Estimated by a model fitted to DFT

Calculations on Lu migration by the vacancy mechanism in ZnTe [F-43m] (zinc-blende, on Zn's site, paired with a vacancy of Zn, charge -1) with ML-r2SCAN yield a migration barrier of 1.47 eV. With ML-predicted HSE06, we obtain for a scandium atom occupying a silicon lattice site adjacent to an iron atom occupying a silicon lattice site in alpha-quartz silicon dioxide [P3221, no. 154] a binding energy for Fe_Si[0] + Sc_Si[0] -> (Fe_Si-Sc_Si)[0] (isolated defects minus complex) of 1.08 eV. With ML-predicted HSE06, we obtain for an oxygen-site vacancy adjacent to a phosphorus atom occupying an oxygen lattice site in beta-gallia [C2/m, no. 12] a binding energy for EF at midgap (isolated defects minus complex) of 0.61 eV. With ML-estimated HSE06, we obtain for an interstitial vanadium atom adjacent to a gallium-site vacancy in cubic gallium(III) phosphide a binding energy for neutral defects (isolated defects minus complex) of 3.95 eV. With ML-predicted HSE06, we obtain for an interstitial chromium atom adjacent to an antimony substitutional in diamond cubic elemental silicon (remark: shallow levels aren't counted) a (2+/+) charge transition level above the VBM of 0.7 eV. With estimated HSE06, we obtain for In on Zr's site next to Mg on Zr's site in monoclinic ZrO2 [P21/c] (remark: shallow levels aren't counted) a (−/3−) charge transition level above the VBM of 1.73 eV. With ML-predicted r2SCAN, we obtain for oxygen-vacancy-assisted migration of oxygen-site chlorine in garnet Y3Al5O12 (q=+3) a migration barrier of 1.93 eV. Calculations on a molybdenum-site vacancy adjacent to a silicon atom occupying a molybdenum lattice site in 2H-molybdenum(IV) sulfide [P63/mmc, no. 194] with ML-HSE06 yield a binding energy for Si_Mo[0] + V_Mo[−] -> (Si_Mo-V_Mo)[−] (isolated defects minus complex) of 1.18 eV. Calculations on a zirconium atom occupying an aluminum lattice site adjacent to a tungsten atom occupying an aluminum lattice site in sapphire (aluminium oxide) with surrogate HSE06 (remark: shallow levels aren't counted) yield a (4+/3+) charge transition level above the VBM of 1.95 eV. With ML-HSE06, we obtain for a strontium atom occupying a hafnium lattice site adjacent to an aluminum atom occupying a zirconium lattice site in HfZrO4 (hafnium zirconate) [Pc, no. 7] (alloy with ordered site occupancy) a binding energy for Al_Zr[0] + Sr_Hf[+] -> (Al_Zr-Sr_Hf)[+] (isolated defects minus complex) of 1.39 eV. With ML-predicted HSE06, we obtain for B on Si's site next to Bi on Ge's site in zinc-blende SiGe [F-43m] (an ordered alloy) a binding energy for EF at the CBM (isolated defects minus complex) of 0.56 eV. Calculations on an interstitial iron atom adjacent to a phosphorus atom occupying a nitrogen lattice site in alpha-gallium(III) nitride with surrogate HSE06 (remark: shallow levels aren't counted) yield a (+/0) charge transition level above the VBM of 2.67 eV.